Estimated by a model fitted to DFT

formula, method, work of separation [J/m²]
film of orthorhombic HfSi(110) on hexagonal MoP(101̄0), estimated r2SCAN+rVV10, 2.55